Learned estimates of DFT results for materials that may not exist (not first-principles results):

BeGaAlTe$_{4}$ (space group No. 82)
functional: ML-HSE06
estimated bandgap: 1.76 eV

Ba$_{2}$PrRuO$_{6}$ (space group No. 225)
functional: ML-HSE06
remark: 4f levels left out
estimated bandgap: 2.19 eV

SrY$_{4}$In$_{3}$CuTe$_{11}$S (space group No. 63)
functional: ML-HSE06
estimated bandgap: 1.15 eV

Ra$_{3}$TiTe$_{5}$ (space group No. 140)
functional: an ML model of an optimally tuned hybrid with spin-orbit coupling
estimated bandgap: 1.46 eV

Na$_{2}$BeGe$_{2}$O$_{6}$ (space group No. 43)
functional: ML-DD-RSH-CAM
estimated bandgap: 8.15 eV

Rb$_{2}$AgRhBr$_{6}$ (space group No. 164)
functional: ML-HSE06
estimated bandgap: 2.38 eV

C$_{14}$H$_{26}$CoO$_{6}$ (space group No. 2)
functional: ML-HSE06
estimated bandgap: 4.09 eV

Cs2TaSCl5 (space group I4mm)
functional: ML-HSE06
estimated bandgap: 3.36 eV